Estimated by a model fitted to DFT

## P63/mcm Zr5Al3C(10-10) on Pnma SrRuO3(010)
ML-estimated r2SCAN+rVV10 results
work of separation (WoS): 4.34 J/m2

## hexagonal Ti (0001)/rhombohedral Pd20Te7 (11-20)
ML-estimated r2SCAN+rVV10 results
work of separation (WoS): 4.11 J/m2

## fcc Pt (100)/cubic Rb2TeCl6 (100)
ML-estimated r2SCAN+rVV10 results
remark: this method failed a lab check: work of separation
work of separation (WoS): 0.49 J/m2

## P63/mmc Lu(10-10) on P42/mnm MgF2(101)
ML-estimated r2SCAN+rVV10 results
remark: this method failed a lab check: work of separation
work of separation (WoS): 1.04 J/m2

## R-3m PdCoO2(0001) on P63/mmc BN(0001)
ML-estimated r2SCAN+rVV10 results
remark: this method failed a lab check: work of separation
work of separation (WoS): 1.34 J/m2

## Mn5Si3-type Y5Si3 (10-10)/hexagonal Zr5Al3C (10-11)
ML-estimated r2SCAN+rVV10 results
work of separation (WoS): 2.7 J/m2

## P-3m1 Ta2C(01-11) on Fm-3m Ir(100)
ML-estimated r2SCAN+rVV10 results
work of separation (WoS): 5.41 J/m2

## fluorite-type PtIn2 (111)/hexagonal NbAu2 (11-20)
ML-estimated r2SCAN+rVV10 results
work of separation (WoS): 2.38 J/m2

## film of Sc (0001) on Ta-terminated TaB2 (0001) (aluminium diboride structure)
ML-estimated r2SCAN+rVV10 results
remark: this method has passed no lab check, and failed one on pairs that react
interfacial cleavage energy: 3.7 J/m2

## cubic Pd3Sn (111)/cubic FeCo (110)
ML-estimated r2SCAN+rVV10 results
work of separation (WoS): 3.44 J/m2

## Pm-3m VIr3(110) on P-4m2 InGaSb2(100) [zincblende (110)]
ML-estimated r2SCAN+rVV10 results
remark: this method failed a lab check: work of separation
work of separation (WoS): 3.01 J/m2

## Pm-3m YB6(110) on P63/mmc AgAlO2(10-10)
ML-estimated r2SCAN+rVV10 results
remark: this method failed a lab check: work of separation
work of separation (WoS): 2.14 J/m2